Estimates, from a fitted model

Columns: ML-estimated band-gap energy [eV]; ML-estimated formation enthalpy [eV per atom]; ML-estimated zero-frequency dielectric constant; ML-estimated atomic volume [Å³ per atom]
K3CrSi6N6 = 2.0 -0.84 10.1 14.89
Na3H5Se2.96S1.04O16 (space group P-1, triclinic) = 5.3 -1.28 6.0 12.12
CaZr4As6O24 = 5.1 -2.41 10.4 15.48
Cs3BiTe3 = 1.4 -0.96 8.6 48.0
RbGaSe2 (space group P1) = 2.7 -1.11 8.5 30.2
Gd4Si(SO)4 = 3.0 -2.96 17.4 17.20
Sn0.93Si0.08S = 1.3 -0.52 28.6 24.7
Ga7Sb3As4 = 0.78 -0.31 14.7 25.0